About these data: all values are estimated by a machine-learned model of the named method and are neither calculated nor measured. Some random noise has been added.

Estimated incremental binding energy (separate cluster and interstitial minus the combined complex, all neutral) for diamond-cubic germanium containing the Fe_i defect attached to the vacancy-centred Si2V cluster (estimated HSE06): about 4.2 eV.
For reference, the estimated r2SCAN impurity-modified work of separation for the Pt (001)/TiSi2 (001) (C54 type) boundary decorated with 6.0 Ti atoms per square nanometre (remark: not checked against measurements) is 3.2 J m⁻².
The estimated HSE06 functional places the binding energy of the complex for neutral pair from neutral constituents (positive if bound) for the Sc_i-F_O complex in alpha-Al2O3 (R-3c) at about -1.4 eV.
Going by estimated r2SCAN, the dopant segregation energy (best interface site relative to the semiconductor interior, negative if the interface is preferred) for the Zr3Cu4Si2 (relaxed from COD 1539121)/Si (110) heterointerface hosting substitutional C (remark: an idealized interface) should be about -0.9 eV.
Next is the Mn_{i}-Ag_{Si} associate in zinc-blende SiGe (chemically ordered alloy), where estimated HSE06 puts the E_bind (neutral defects, energy cost of separating the pair) at about 1.49 eV.
As for the TiAl (101)/HfO2 (101) (tetragonal zirconia type) interface with Ti at a coverage of 0.21 ML (remark: not checked against measurements), the film-substrate work of separation (including relaxation, with the impurity remaining on the surface where it is more stable) with estimated r2SCAN comes out at 1.2 J m⁻².
With the estimated r2SCAN functional, the best-site segregation energy (interface minus semiconductor interior) for the Ni3Ge (Cu3Au type)/Ge (100) heterointerface hosting a substitutional Zn atom (remark: an idealized interface) works out to about -0.70 eV.
If estimated r2SCAN+rVV10 is used for the W (110)/rock salt-type HfN (110) boundary decorated with 0.17 ML of C (remark: this method has passed no lab check, and failed one on pairs that react), the resulting impurity-modified work of separation is about 4.2 J m⁻².
